Calculated results with some random noise added

approximate HSE06 run on monoclinic hafnia in P21/c, no. 14, complex of a S substitutional on O and the Hf vacancy (remark: the host may rearrange around S_O–v_Hf(+4); S_O–v_Hf(0) can rearrange into a lower defect; S_O–v_Hf can rearrange into a lower defect) finished: ε(4+/0) − E_v = 2.41 eV